Properties predicted by machine learning for possibly hypothetical materials (not simulated directly):

monoclinic SrAl4O7(110)/MgCu2-type HfMo2(111)
functional: ML-r²SCAN+rVV10
remark: this method failed a lab check
work of separation: 2.8 J/m²

BeF2 (P-62m)
functional: ML-HSE
predicted band gap: 10.3 eV

ScSe on AlGaN2(0001)
functional: ML-r²SCAN
interface energy: -0.3 J/m²

SrHf0.75Ti0.25O3/BaZrO3 on PbZrO3(001)
functional: an ML model of a dielectric-dependent hybrid+SOC
remark: this method failed a lab check
electron barrier from the first layer into the second: 0.4 eV

BiSc0.25Al0.75O3/LaAlO3 heterojunction, pseudomorphic on Na0.5Ag0.5SbO3(001)
functional: an ML model of a dielectric-dependent hybrid+SOC
remark: this method failed a lab check
electron barrier from the first layer into the second: 1.6 eV

HfO2–CaPt interface
functional: ML-r²SCAN
remark: a learned potential made the glass; this method failed a lab check
effective work function: 3.4 eV

amorphous Si58Sr32Ti10 oxynitride with 30% N
functional: ML-HSE
remark: a learned potential made the glass
predicted gap with tail states: 3.5 eV

AtCa2LaO6 (R-3)
functional: ML-r²SCAN
hole mass: 1.6 m_e

In0.25Al0.0625Ga0.6875Sb/Hg0.3125Zn0.4375Cd0.125Mg0.125Te on GaSb(001)
functional: ML-HSE06+SOC
remark: this method failed a lab check
hole barrier from the first layer into the second: 0.5 eV

tetragonal Nb21S8(100)/cubic K2PtI6(100)
functional: ML-r²SCAN+rVV10
remark: this method failed a lab check
work of separation: 1.3 J/m²

Ba3O8Ta2 (R-3m), Ba diffusion via vacancies, ion charge: 2, path: the easiest
functional: ML-r²SCAN on a learned potential's paths
migration barrier: 1.1 eV

NbNi31 (I4/mmm)
functional: ML-r²SCAN, quasi-harmonic to first order
mean linear thermal expansion at 300 K by r2SCAN: 11 10⁻⁶/K

KLaF4 (Pnma), at 300 K
functional: ML-r²SCAN
isotopically pure lattice thermal conductivity: 2.3 W/(m K)

amorphous Hf0.41Nb0.22W0.21Zr0.16O2.32
functional: ML-r²SCAN+rVV10
remark: a learned potential made the glass
density: 6.6 g/cm³

Bi7CV2 (Pm)
functional: ML-r²SCAN
shear modulus: 12 GPa

Cd0.9375Zn0.0625Se/Ga0.8125Al0.1875As heterojunction, pseudomorphic on GaAs(001)
functional: ML-HSE06+SOC
remark: this method failed a lab check
electron barrier from the first layer into the second: 0.7 eV

Be4TeSe3 (P-43m), Se on Te's site, in the growth that favours it most
functional: ML-r²SCAN+rVV10 with HSE06 band edges
remark: further charges may be stable
formation energy with Fermi level in mid gap: -0.1 eV

FO12Ra5V3 (P6_3/m)
functional: ML-r²SCAN and r²SCAN+rVV10
electronic permittivity: 3.3

amorphous Si0.63Sr0.37O1.63
functional: ML-r²SCAN
remark: a learned potential made the glass
predicted gap with tail states: 4.3 eV

In0.25Ga0.75As0.1875Sb0.8125/In0.5Al0.5As0.5Sb0.5 heterojunction, pseudomorphic on GaSb(001)
functional: ML-HSE06+SOC
remark: this method failed a lab check
electron barrier from the first layer into the second: 0.3 eV

In0.75Al0.1875Ga0.0625As/GaSb0.375As0.625 heterojunction, pseudomorphic on GaAs0.875Sb0.125(001)
functional: ML-HSE06+SOC
remark: this method failed a lab check
hole barrier from the first layer into the second: -0.4 eV

Nb6PdS8Se8Ti6(131) slab (C2/m)
functional: an ML model of the study of adsorption in HSE06+D4 (starting from r²SCAN+rVV10's structures)
adsorption energy of S by HSE06+D4: -1.4 eV

AlGa3Sb4 (Pmn2_1), temperature: 300
functional: ML-r²SCAN
mean lattice thermal conductivity with one isotope of each element at 300 K by the Boltzmann equation in r2SCAN: 31 W/(m K)

NPZr3 (Cmcm)
functional: ML-r²SCAN
plasma frequency: 3.0 eV

amorphous Ge33Se67
functional: ML-r²SCAN+D3
remark: a learned potential made the glass
predicted gap without tail states: 1.7 eV

Ca2FeInPd4 (Cmmm)
functional: ML-r²SCAN
predicted band gap: 0.0 eV

AlNaS2(010) slab (Pna2_1)
functional: ML-r²SCAN
ionization energy: 6.0 eV

C11H12OS2(01-2) slab (P-1), from the bulk band edges
functional: ML-r²SCAN+rVV10
ionization energy: 5.1 eV

La2Ni3/Si(111), with Ir segregated at the interface
functional: ML-r²SCAN
interface energy: -1.4 J/m²

GaLuO3 (Pnma), Lu-on-Ga antisite, at the chemical potential limit most favorable to the defect
functional: ML-r²SCAN with HSE06 band edges
remark: further charges may be stable
formation energy with Fermi level in mid gap: 1.3 eV

AlCl9Cr2 (P3)
functional: ML-r²SCAN+U+rVV10
remark: without LO-TO splitting
top optical phonon: 428 cm-1

CeCu3Dy3Rb3Se11Zr (R3)
functional: ML-r²SCAN+rVV10
hole mass: 9 m_e